Approximate values from a learned model for known or invented materials (not calculations)

Y3NiC7 (Cmcm)
functional: ML-r²SCAN
predicted VBM–CBM gap: 0.00 eV

RbYSnBr6 (#149)
functional: ML-r2SCAN+rVV10
effective mass of a hole (m*h): 8.2 mₑ

Ti (P63/mmc), dilute Mg solute
functional: ML-r²SCAN
impurity solution energy relative to its pure element: 0.65 eV

YMgIn2 (#139)
functional: ML-r²SCAN
ρ(300 K): 15.5 micro-ohm cm

YZn(110) on Na4OI2(001)
functional: ML-r2SCAN+rVV10
remark: this method failed a lab check
interfacial work of separation: 0.37 J/m2

PtGa on amorphous SiO2
functional: ML-r²SCAN
remark: a learned potential made the glass
unrelaxed W_sep: 0.16 J/m2

amorphous Si54B34Zr12 oxide
functional: ML-r²SCAN
remark: a learned potential made the glass
static dielectric constant: 4.73

Cu2Pd3Te7 (P-1)
functional: ML-r²SCAN
bulk modulus K: 62 GPa

UPoTe3RhI2 (P21)
functional: ML-r2SCAN+rVV10
effective mass of a hole (m*h): 3.5 mₑ

SrLaMgRuO6 (#7)
functional: ML-r2SCAN and HSE06
static relative permittivity: 20.9

Sn0.53Zr0.47 glass (density 2.236 g/cm³)
functional: ML-r2SCAN+rVV10
remark: a learned potential made the glass
energy of formation from the elements: -0.26 eV per atom

SrAgAsO4 (#63), Sc_Sr defect
functional: ML-r2SCAN with HSE06 band edges
remark: further charges may be stable
(+/0) charge transition level above the VBM: 3.01 eV

amorphous SiO2/HfO2 with a mixed-oxide dipole layer (50% Ba, 50% Al)
functional: ML-r²SCAN
remark: a learned potential made the glass; this method failed a lab check; the HfO2 is largely crystalline
shift in threshold voltage: -0.733 V

Ce2Zn17 (#166)
functional: ML-r²SCAN
plasma energy: 3.18 eV

Ga0.25Al0.75As/GaP0.6875As0.3125 interface grown on Ge(110)
functional: ML-HSE06 + spin-orbit coupling
remark: this method failed a lab check
VBO (Al0.75Ga0.25As − GaAs0.3125P0.6875): -0.22 eV

NaLi2SbH6 (#146)
functional: ML-r2SCAN+rVV10
effective mass of a hole (m*h): 1.38 mₑ

YIr2/InAs(110)
functional: ML-r²SCAN
specific interface energy γi: 0.43 J/m2

GaN–Ba0.8Ti0.2O1.2 interface
functional: ML-r2SCAN with hybrid band edges
remark: a learned potential made the glass; this method failed a lab check
conduction band offset (CBO, Ba0.8Ti0.2O1.2 relative to GaN): 1.22 eV

cubic hafnium tungstate, H_i defect
functional: ML-r2SCAN with HSE06 band edges
remark: further charges may be stable
(0/-) charge transition level above the VBM: 4.62 eV

BaPo2F10 (#15), (1 0 0) facet
functional: ML-r2SCAN+rVV10
valence band maximum below the vacuum level: 8.52 eV

ordered CuIn0.5Ga0.5TeSe (#5), I_Se defect
functional: ML-r2SCAN+rVV10 with HSE06 band edges
remark: further charges may be stable
(0/-) charge transition level above the VBM: 1.09 eV

NaTa2N3 (#193), neutral V_N defect, N-rich
functional: ML-r²SCAN
formation energy: 3.11 eV

V/Ge(001)
functional: ML-r²SCAN
specific interface energy γi: 0.36 J/m2

amorphous Ga0.61Zn0.39O1.31
functional: ML-r2SCAN+rVV10
remark: a learned potential made the glass
density: 5.27 g/cm^3

GaTi4SbO12 (#18)
functional: ML-r²SCAN
electron band mass: 2.03 mₑ

Ta3W (#225)
functional: ML-r²SCAN
plasma energy: 8.49 eV

Mg31WC48 (#8), at 300 K
functional: ML-r²SCAN
κL (isotopically pure): 10.8 W m⁻¹ K⁻¹

MgRuCuGa (#47)
functional: ML-r²SCAN
predicted VBM–CBM gap: 0.00 eV

C13H12F3IN2 (#2)
functional: ML-HSE
static relative permittivity: 3.83

ordered In2.5Al0.5Cl4 (#216)
functional: ML-r2SCAN+rVV10
electron band mass: 1.16 mₑ

ErGeO3 (Pnma)
functional: ML-PBEsol+U
remark: without LO-TO splitting
ω_max(Γ): 696 1/cm

BaGe on Si(111)
functional: ML-r2SCAN with HSE06 band edges
remark: this method failed a lab check
electron barrier height: 0.61 eV